Estimates, from a fitted model

Columns: ML-estimated rigidity modulus [GPa]; ML-estimated atomic volume [Å³]; ML-estimated coefficient of linear thermal expansion [10⁻⁶/K]; ML-estimated Debye temperature [K]; ML-estimated energy of formation [eV per atom]
NbAl0.0964C0.8676, 154, 11.90, 7.6, 621, -0.67
MgSnO3 [Pnma], 97, 10.83, 8.2, 600, -2.4
Ca5LaSi2N7, 59, 14.70, 9.7, 504, -1.4
GdSiSbO6, 75, 12.05, 5.6, 498, -2.8
FeAg, 42.1, 14.88, 17.5, 276, 0.25
KFe1.74Co0.26As2, 23.1, 20.5, 23.2, 236, -0.38
TiAl6Ge2O15, 93, 10.35, 6.5, 759, -3.0
Ca2Ti3In2Cu3, 36.4, 19.69, 15.2, 295, -0.22
cubic Fe0.52Co3.48 [Im-3m], 80, 11.31, 10.4, 443, -0.03
Cr2NB2, 185, 8.20, 9.5, 851, -0.55
Mg2Si3O8, 85, 9.54, 7.5, 772, -3.1
SrLiF3, 47.1, 11.68, 26.3, 470, -3.8
rhombohedral Sm0.1Ho0.9OF [R-3m], 70, 13.24, 12.5, 399, -4.2
Au(CoB)2, 89, 9.93, 10.5, 400, -0.13
SrH4SO6, 15.2, 10.72, 22.9, 344, -1.7
Nd1.84Pr0.16Ce2O7, 69, 14.79, 9.3, 414, -3.7
LiMgF3 [Pnma], 51, 9.75, 20.6, 630, -3.6
HoZr6Al6, 65, 20.1, 9.7, 393, -0.51
La4In2O9, 48.4, 16.32, 9.2, 366, -3.1
K8ZrAs4, 9.0, 34.2, 32.2, 194, -0.66
orthorhombic NdH5Pt [Cmcm], 38.0, 10.14, 17.7, 314, -0.52
Tb2Hf2MgSi4, 69, 19.23, 10.3, 357, -0.77
NbTiNi, 61, 15.19, 9.5, 346, -0.26
Ce3As4, 41.5, 25.1, 13.5, 255, -1.4